Ir$_6$GaAl$_5$ [P-3m1, no. 164] was studied in ML-r2SCAN, where its incompressibility equals 255 GPa. Within ML-r²SCAN+rVV10 with HSE06 band edges, a Fd-3m LaNi$_2$(100) contact to I4/mmm CsAuCl$_3$(001) (remark: this method failed a lab check) is found to have an E$_c$ − E$_F$ at the interface of -0.04 eV. Within ML-HSE06 + SOC, the In$_{0.625}$Al$_{0.1875}$Ga$_{0.1875}$As/InGaP (In content 25%) interface, coherently strained to (001)-oriented GaAs (remark: this method failed a lab check) is found to have a conduction band offset ΔE$_c$ (positive if lower in In$_{0.625}$Al$_{0.1875}$Ga$_{0.1875}$As) of 0.52 eV. Within ML-r2SCAN, Hf$_3$As$_3$Pb$_2$O$_{12}$F$_7$ [C2/m, no. 12] is found to have a m$_e$* of 1.32 m0. amorphous Zn$_{0.47}$Se$_{0.34}$As$_{0.12}$Te$_{0.07}$ was studied in ML-r²SCAN+rVV10 (remark: a learned potential made the glass), where its formation energy E$_f$ equals -0.52 eV/atom. the InGaAs (In content 93.75%)/AlAsSb (Sb content 75%) interface, coherently strained to (001)-oriented InP was studied in ML-HSE06 + SOC (remark: this method failed a lab check), where its valence band offset ΔE$_v$ (positive if lower in AlAs$_{0.25}$Sb$_{0.75}$) equals -0.13 eV. Within ML-r²SCAN+rVV10 with HSE06 band edges, Pnma SrIn2O4(001) on Pm-3m CsBr(110) is found to have a valence band offset ΔE$_v$ (positive if lower in CsBr) of 0.23 eV. Within ML-HSE06 on a learned potential's paths, K migration by the interstitial mechanism in K2CdGeSe4 [Pmn21] (charge: 1, path: the easiest) is found to have a migration barrier E$_m$ of 0.21 eV.